Values estimated by a neural network for known or invented materials (not calculations)

Compound & Symmetry & Functional & Remark & Predicted band gap [eV] \\
\hline
sulphur hexafluoride & Im-3m, no. 229 & ML-HSE06 & - & 9.21 \\
ordered AgIn0.5Al0.5O2 & C2/c, no. 15 & ML-HSE06 & - & 2.12 \\
Tb10GaBi4Sb2Te17 & P-4, no. 81 & ML-HSE06 & 4f levels left out & 0.00 \\
POCl2F & P21/c, no. 14 & ML-HSE06 & - & 7.04 \\
Sc6V2C7 & Fm-3m, no. 225 & ML-HSE06 & - & 0.00 \\
Zr3O4NF & Amm2, no. 38 & ML-HSE06 & - & 3.79 \\
HgSbS3 & P41212, no. 92 & ML-HSE06 & - & 1.53 \\
K2PbCe2S6 & C2/m & ML-HSE06 & - & 1.89 \\
ordered WTe0.5S1.5 & Imm2, no. 44 & ML-HSE06 & - & 0.72 \\
Li6CaHg2Ge3Te12 & P-6c2, no. 188 & ML-HSE06 & - & 1.18 \\
MgAg2TeSe & P3m1, no. 156 & ML-HSE06 & - & 0.77 \\
Pt16Cd8Sn7MoTe32 & I-42m, no. 121 & ML-HSE06 & - & 0.07 \\
LiAlSiO4 & P2/m, no. 10 & ML-GW (G0W0 from r2SCAN) & - & 9.00 \\
PbSnW2O8 & C2, no. 5 & ML-HSE06 & - & 3.41 \\
H3As7O9 & P4 & ML-GW (G0W0 from r2SCAN) & - & 5.73 \\
potassium bromide & P-421m, no. 113 & ML-HSE06 & - & 5.54 \\
Hg4TeS3 & R3m & ML-HSE06 & - & 0.00 \\
Tl4GeSe4 & C2/c, no. 15 & ML-HSE06 & - & 1.64 \\
H3Pb5Br3O5 & R-3 & ML-HSE06 & - & 3.64 \\
Cu7BeIn8Se16 & I-4, no. 82 & ML-HSEsol & - & 0.00 \\
BaAl3ReTeO11 & Pna21 & ML-HSE06 & - & 3.80 \\
BeSnP2 & Pna21, no. 33 & ML-HSE06 & - & 1.55 \\
SrAcMgAsO6 & P42/mmc, no. 131 & ML-HSE06 & - & 4.85 \\
C8H8BrNO4S & P-1, no. 2 & ML-HSE06 & - & 4.15 \\